# Surrogate-model predictions (not first-principles results)

Within ML-r2SCAN+D4, Ba4Au3Br (barium gold bromide) (space group Cmmm) is found to have a K0 of 28.5 GPa.
Within ML-r2SCAN meta-GGA, Ge4La2MoTi2 (space group P4mm) is found to have a K0 of 99 GPa.
Ti2PdPt3 intermetallic (space group Cmmm) was studied in ML-r2SCAN meta-GGA, where its K0 equals 224 GPa.
Within ML-r2SCAN meta-GGA, Sr6YSc(BO3)6 (space group R-3) is found to have a K0 of 84 GPa.
La6O18Te2W (space group P2/c) was studied in ML-r2SCAN meta-GGA, where its K0 equals 117 GPa.
Sc4Li3Al16 intermetallic (space group P4/mmm) was studied in ML-r2SCAN meta-GGA, where its K0 equals 78 GPa.
P3SSe2Y6 (space group C2/m) was studied in ML-r2SCAN+rVV10, where its K0 equals 91 GPa.
Within ML-r2SCAN+U, La2YbCuO5 (lanthanum ytterbium copper oxide) (space group P4/nbm) is found to have a K0 of 128 GPa.
Within ML-r2SCAN+rVV10, SeTeV (space group Immm) is found to have a K0 of 41.2 GPa.
Within ML-r2SCAN meta-GGA, Mg15V48ZnP16 (magnesium vanadium zinc phosphide) (space group Fmm2) is found to have a K0 of 132 GPa.
CaCu2S4Si (space group I-42m) was studied in ML-r2SCAN meta-GGA, where its K0 equals 68 GPa.
AgRh3InGe (silver rhodium indium germanide) (space group P-6m2) was studied in ML-r2SCAN meta-GGA, where its K0 equals 159 GPa.
Within ML-r2SCAN meta-GGA, Cr3Se8 (space group R-3) is found to have a K0 of 58 GPa.
NbPd5Pt6 intermetallic (space group Immm) was studied in ML-r2SCAN meta-GGA, where its K0 equals 230 GPa.
Within ML-r2SCAN meta-GGA, Y3ZnGa9Rh8 intermetallic (space group C2) is found to have a K0 of 138 GPa.
B2BeNb3P2Si (space group R-3m) was studied in ML-r2SCAN meta-GGA, where its K0 equals 191 GPa.
Within ML-r2SCAN+U, SrCd4O5 (strontium cadmium oxide) (space group P-1) is found to have a K0 of 127 GPa.
Y6HfAl9Rh2 intermetallic (space group I-43m) was studied in ML-DFT (PBEsol), where its K0 equals 91 GPa.
Within ML-r2SCAN meta-GGA, CuGeNd3S7 (space group P6_3) is found to have a K0 of 68 GPa.
CuIn2Te4 (copper indium telluride) (space group Im-3m) was studied in ML-r2SCAN+rVV10, where its K0 equals 48.3 GPa.
Within ML-r2SCAN meta-GGA, DyMo4Al8 (space group I4/mmm) is found to have a K0 of 146 GPa.
Within ML-r2SCAN meta-GGA, Al12Cu3Ge2LiSbTe12 (space group P-62m) is found to have a K0 of 38.7 GPa.
Within ML-r2SCAN+rVV10, Ge5B11C5P11 (space group Pmm2) is found to have a K0 of 176 GPa.
Al4Cu3In8O21W4 (space group P-4) was studied in ML-r2SCAN+U, where its K0 equals 108 GPa.